Task: estimate the ML-r2SCAN+U result for MnV2(PO4)3 (space group Cm).
Answer: density of states at the Fermi energy 0.26 per eV per atom

Q: What does ML-r2SCAN+U give for Rb2Sr3Ni3PdF9 (space group Pm)?
A: The density of states at the Fermi energy is 0.08 per eV per atom.

Q: What does ML-r2SCAN meta-GGA give for Mo2Rh5Si (space group Pbam)?
A: The density of states at the Fermi energy is 0.7 per eV per atom.

Q: What does ML-r2SCAN meta-GGA give for Y2Ni2Mn2C (space group C2/m)?
A: The density of states at the Fermi energy is 0.58 per eV per atom.

Task: estimate the ML-r2SCAN meta-GGA result for Hf3ZrSc3O5 (space group Cm).
Answer: density of states at the Fermi energy 0.25 per eV per atom

Task: estimate the ML-r2SCAN meta-GGA result for Dy2FeB6 (space group Pbam).
Answer: density of states at the Fermi energy 0.12 per eV per atom

Task: estimate the ML-r2SCAN meta-GGA result for Ca6AuMg5 (space group P-4m2).
Answer: density of states at the Fermi energy 0.8 per eV per atom

Q: What does ML-r2SCAN meta-GGA give for Zr3NiMg3Si2 (space group P-62m)?
A: The density of states at the Fermi energy is 0.41 per eV per atom.